Predictions of a model fitted to DFT for materials that may not exist.

| Compound | Symmetry | System | Theory | Remark | Result |
|---|---|---|---|---|---|
| film of cubic ZnSe(111)A on orthorhombic Zn₂SnO₄(010) [spinel (110)] | - | - | ML-r2SCAN+rVV10 | this method failed a lab check | work of separation 1.52 J/m2 |
| Cu₇In₈La₈Rh₈Ru(112) surface | I4̄m2, tetragonal | - | an ML model of the study of adsorption in HSE06+D4 (starting from r2SCAN's structures) | - | hydrogen adsorption energy E_ads at the HSE06-D4 level -0.99 eV |
| zirconium | P6/mmm, hexagonal | single platinum impurity atom | ML-r2SCAN meta-GGA | - | impurity solution energy relative to its pure element -1.36 eV |
| BaHgO₇V₂ | P1̄, triclinic | - | ML-r2SCAN meta-GGA | - | modulus of rigidity 19.3 GPa |
| ordered Hf₂Zn₀.₅Hg₀.₅ | I422, tetragonal | - | ML-r2SCAN meta-GGA | - | formation energy from the elements -0.12 eV per atom |
| Ag3Cr2O8 | P21/c | - | ML-r2SCAN meta-GGA | - | high-frequency dielectric constant 9.8 |
| Bi₃Mo₂Ru₅(001) surface | Cmcm, orthorhombic | - | ML-RPBE | - | adsorption energy of atomic carbon at the GGA-RPBE level 3.66 eV |
| Si0.875Sn0.125/Si0.71875Ge0.28125 on GaAs(110) | - | - | ML-HSE06 + SOC | this method failed a lab check | valence band discontinuity ΔEv (positive if higher in the first layer) 0.02 eV |
| C₈H₁₁NO₂S | P1̄, triclinic | - | ML-DD-r2SCANH with spin-orbit coupling | - | predicted band gap Eg 6.37 eV |
| α-tantalum metal | - | single aluminum impurity atom | ML-r2SCAN meta-GGA | - | impurity solution energy relative to its pure element -0.41 eV |
| AgCrS₄Ti | P2/m, monoclinic | Agᵢ migration, ion charge: 1, path: the easiest | ML-HSE06 on a learned potential's paths | - | activation energy for migration 0.24 eV |
| film of tetragonal WSi₂(001) on tetragonal Nd₂O₂Te(103) | - | - | ML-r2SCAN+rVV10 | this method failed a lab check | work of separation 1.43 J/m2 |
| Fe₅Ge₂SiW₂ | Cmcm, orthorhombic | v_Ge×, μ_Ge at the Ge-rich limit | ML-r2SCAN meta-GGA | - | defect formation energy 1.46 eV |
| Br₈Cd₃Se | R3̄m, rhombohedral | - | ML-r2SCAN+U+rVV10 | - | electron effective mass m* 0.69 m0 |
| Ca3Cu4Sb4 | P-3m1 | - | ML-r2SCAN meta-GGA | - | predicted band gap Eg 0.00 eV |
| BiIrLu₂(110) surface | Fm3̄m, cubic | - | ML-r2SCAN meta-GGA | - | surface energy per unit area 0.60 J/m2 |
| Ca2Fe4GaSn3 | P-4m2 | - | ML-r2SCAN meta-GGA | - | plasma frequency 2.16 eV |
| O₆PaSr₂Y | C2/m, monoclinic | - | ML-HSE06 hybrid DFT | - | predicted band gap Eg 5.43 eV |
| CoLa₂O₆Pd | P2₁/c, monoclinic | - | ML-r2SCAN+U | - | modulus of rigidity 59 GPa |
| CaZnAs2O7 | P-1 | at 300 K | ML-r2SCAN meta-GGA | - | phonon thermal conductivity of the isotopically pure crystal 1.94 W/m·K |
| NbO₆SbTi | P1̄, triclinic | - | ML-r2SCAN meta-GGA | - | high-frequency dielectric constant 5.83 |
| GaNbO₈Ti₂ | Amm2, orthorhombic | - | ML-r2SCAN+U, with PBEsol+U's ε∞ | - | static dielectric constant ε0 86 |
| a-B₂O₃-P₂O₅ (28 mol% P₂O₅, balance B₂O₃) | - | - | ML-r2SCAN+rVV10 | a learned potential made the glass | E 41.6 GPa |
| Sr3In2As4 | C2/c | interstitial In | ML-HSE06 hybrid DFT | further charges may be stable | (+1/0) CTL above the VBM 1.16 eV |